Estimated by a model fitted to DFT

Crystal; Theory; Remark; Work of separation [J m-2]
tetragonal thallium indium ditelluride (110)/trigonal SrZn2As2(10-11) interface; ML-predicted r²SCAN+rVV10; -; 0.48
tetragonal dihafnium silicide (101)/cubic yttrium nitride (100) interface; ML-predicted r²SCAN+rVV10; this method failed a lab check: work of separation; 1.47
monoclinic hafnium tritelluride (001)/orthorhombic copper antimony disulfide (001) interface; ML-predicted r²SCAN+rVV10; this method failed a lab check: work of separation; 0.48
hexagonal cobalt(10-11)/trigonal CaCd2Sb2(10-11) interface; ML-predicted r²SCAN+rVV10; this method failed a lab check: work of separation; 1.73
R-3 SbI3(10-11) on P42/nmc HfO2(001); ML-predicted r²SCAN+rVV10; -; 0.43
tetragonal pentamolybdenum trisilicide (101)/tetragonal V3S(101) interface; ML-predicted r²SCAN+rVV10; -; 4.61
hexagonal AuSn(10-10)/cubic trinickel silicide (111) interface; ML-predicted r²SCAN+rVV10; -; 2.17
Pm-3m BaNbO3(110) on R-3m NaInSe2(10-14); ML-predicted r²SCAN+rVV10; this method failed a lab check: work of separation; 0.72
trigonal platinum diselenide (0001)/hexagonal Pt2Ge(10-10) interface; ML-predicted r²SCAN+rVV10; -; 1.36
P42/mnm RuO2(110) on Fm-3m ThGe(100); ML-predicted r²SCAN+rVV10; -; 3.15
tetragonal CdZnTe2(001) [zincblende (100)]/cubic iron monosilicide (100) interface; ML-predicted r²SCAN+rVV10; -; 1.63
P6/mmm HfB2(11-20) on P43212 ZnP2(001); ML-predicted r²SCAN+rVV10; this method failed a lab check: work of separation; 1.97
I4/mcm CuAl2(101) on P63/mmc AlTi4N3(0001); ML-predicted r²SCAN+rVV10; -; 3.92
tetragonal selenium dioxide (100)/silica(101) (I-42d) interface; ML-predicted r²SCAN+rVV10; -; 0.92
rhombohedral PtCoO2(0001)/tetragonal magnesium fluoride (110) interface; ML-predicted r²SCAN+rVV10; this method failed a lab check: work of separation; 1.27
F-43m ErNiSb(110) on Fm-3m KCl(110); ML-predicted r²SCAN+rVV10; -; 0.98
tungsten(100) (Im-3m)/hexagonal Pt2Si3(10-10) interface; ML-predicted r²SCAN+rVV10; -; 4.52
orthorhombic platinum dioxide (010)/trigonal zirconium disulfide (0001) interface; ML-predicted r²SCAN+rVV10; -; 1.05
yttrium(0001)/tungsten trioxide (001) (monoclinic tungsten trioxide type); ML-predicted r²SCAN+rVV10; this method failed a lab check: a work of adhesion's change between two substrates; 3.85
orthorhombic nickel monosilicide (111)/trigonal Hf2N2S(0001) interface; ML-predicted r²SCAN+rVV10; this method failed a lab check: work of separation; 1.98
orthorhombic V2B3(010)/cubic RuGe(100) interface; ML-predicted r²SCAN+rVV10; this method failed a lab check: work of separation; 4.14
orthorhombic indium phosphate (011)/cubic barium selenide (100) interface; ML-predicted r²SCAN+rVV10; -; 0.86
cubic gold(110)/monoclinic arsenic telluride (100) interface; ML-predicted r²SCAN+rVV10; this method failed a lab check: work of separation; 0.85
Pa-3 CuS2(100) on Fm-3m SrSe(100); ML-predicted r²SCAN+rVV10; this method failed a lab check: work of separation; 0.4